Estimated by a model fitted to DFT

TaP(001) (I4_1md)/Sc3InN(100) (Pm-3m) was studied in ML-estimated r2SCAN+rVV10, where its W_sep equals 3.26 J/m².

Within ML-estimated r2SCAN+rVV10, ScRh3(111) (Pm-3m)/Sm(0001) (P6_3/mmc) is found to have a W_sep of 3.64 J/m².

Sr3SiO(010) (Pnma)/Ba3SiO5(001) (I4/mcm) was studied in ML-estimated r2SCAN+rVV10, where its W_sep equals 2.09 J/m².

Ir(111) bonded to Ca-terminated CaSnO3(010) was studied in ML-estimated r2SCAN+rVV10 (remark: this method failed a lab check: a work of adhesion's change between two substrates), where its W_sep equals 1.16 J/m².

Pd13Te3(100) (Fd-3m)/ZrRu(100) (Pm-3m) was studied in ML-estimated r2SCAN+rVV10, where its W_sep equals 5.06 J/m².

Ga2O3(100) (C2/m)/LaOBr(001) (P4/nmm) was studied in ML-estimated r2SCAN+rVV10, where its W_sep equals 0.3 J/m².

Within ML-estimated r2SCAN+rVV10, MoC(10-10) (P-6m2)/TiIr3(110) (Pm-3m) is found to have a W_sep of 5.32 J/m².

Within ML-estimated r2SCAN+rVV10, V(110) on VC(110) (rock salt structure) (remark: this method has passed no lab check, and failed one on pairs that react) is found to have a W_sep of 6.19 J/m².

B13C2(0001) (R-3m)/Tc(0001) (P6_3/mmc) was studied in ML-estimated r2SCAN+rVV10, where its W_sep equals 5.3 J/m².

PbF2(111) (Fm-3m)/Tm2O2S(0001) (P-3m1) was studied in ML-estimated r2SCAN+rVV10, where its W_sep equals 0.97 J/m².

Within ML-estimated r2SCAN+rVV10, LaMg2(100) (Fd-3m)/DyCl3(001) (Cmcm) (remark: this method failed a lab check: work of separation) is found to have a W_sep of 1.24 J/m².

P42/nmc Nb4O5(100) on P21/c Ba3P14(010) was studied in ML-estimated r2SCAN+rVV10 (remark: this method failed a lab check: work of separation), where its W_sep equals 1.77 J/m².

CoAl(110) (Pm-3m)/V3Si(100) (Pm-3n) was studied in ML-estimated r2SCAN+rVV10, where its W_sep equals 4.24 J/m².

K(110) bonded to WSi2(101) was studied in ML-estimated r2SCAN+rVV10 (remark: this method has passed no lab check, and failed one on pairs that react), where its W_sep equals 1.29 J/m².

Within ML-estimated r2SCAN+rVV10, Zr3O(11-23) (R-3c)/Pm(0001) (P6_3/mmc) is found to have a W_sep of 2.67 J/m².

Fe(110) (Im-3m)/Nb3Si2(100) (P4/mbm) was studied in ML-estimated r2SCAN+rVV10, where its W_sep equals 4.36 J/m².

Within ML-estimated r2SCAN+rVV10, Ir(110) (Fm-3m)/ZnGa2Se4(100) (I-4) (remark: this method failed a lab check: work of separation) is found to have a W_sep of 2.07 J/m².

Within ML-estimated r2SCAN+rVV10, Hf(10-10) (P6_3/mmc)/ScGe2(010) (Cmcm) is found to have a W_sep of 4.09 J/m².

NbP(101) (I4_1md)/YSb(100) (Fm-3m) was studied in ML-estimated r2SCAN+rVV10, where its W_sep equals 1.59 J/m².

Within ML-estimated r2SCAN+rVV10, Nb(100) (Im-3m)/Ta2B(001) (I4/mcm) is found to have a W_sep of 4.66 J/m².

In(110) (I4/mmm)/Al4C3(0001) (R-3m) was studied in ML-estimated r2SCAN+rVV10 (remark: this method failed a lab check: work of separation), where its W_sep equals 0.61 J/m².

Ta(100) (Im-3m)/TiIr3(110) (Pm-3m) was studied in ML-estimated r2SCAN+rVV10, where its W_sep equals 6.01 J/m².

Within ML-estimated r2SCAN+rVV10, In(101) bonded to InTaO4(010) (remark: this method failed a lab check: a work of adhesion's change between two substrates) is found to have a W_sep of 0.92 J/m².

SrF2(110) (Fm-3m)/Sr2TiO4(110) (I4/mmm) was studied in ML-estimated r2SCAN+rVV10, where its W_sep equals 0.75 J/m².